Neural-network predictions for materials that may not exist (not calculations).

ML-r2SCAN meta-GGA run on Au3ScY2Ge4 [P-4m2, #115] finished: resistivity–mean free path product along the worst axis = 133 ×10⁻¹⁶ Ω m²
ML-r2SCAN meta-GGA run on Zr6IrCu [R-3] finished: maximum plasma frequency = 3.22 eV
ML-r2SCAN meta-GGA run on ZnRu2Zr [P4/mmm, #123] finished: 400–700 nm absorption cross section per volume of a sphere in water in the small-particle limit = 10.9 μm²/μm³
ML-r2SCAN meta-GGA run on AgNi4Cu [C2/m] finished: rms Fermi velocity ⟨v_F²⟩^(1/2) = 3.66 ×10⁵ m/s
ML-r2SCAN shifted to the HSE06 gap run on TiRb2SO6 [R3, #146] finished: static electronic birefringence = 0.097
ML-r2SCAN meta-GGA run on ordered VP0.5As0.5 [P63/mmc, #194] finished: elastic tensor component C44 = 149.6 GPa
ML-DD-r2SCANH run on Fe3V2Ge2 [R3m, #160] finished: DD-r2SCANH minimum direct gap minus fundamental gap = 0.301 eV
ML-r2SCAN+U and HSE06 run on Zr3P4H4O12F10 [P-1, #2] finished: highest polar longitudinal optical phonon frequency = 3378 cm⁻¹
ML-r2SCAN meta-GGA run on La3Cu4Sb4Pd4Rh5 [P4mm, #99] finished: ρ·λ = 23.0 ×10⁻¹⁶ Ω m²
ML-r2SCAN+rVV10 run on In3RbCs2Te6 [Fm-3m, #225] finished: phonon free energy F_ph(50 K) = 12.7 meV atom⁻¹
ML-HSE06 hybrid DFT run on Ta6Sr3Ge4O26 [P-62m, #189] finished: electronic polarizability = 56.6 Å³ per formula unit
ML-r2SCAN+rVV10 run on C4Li12CuN2O6 [C2/m] finished: electron density-of-states effective mass = 5.3 m_e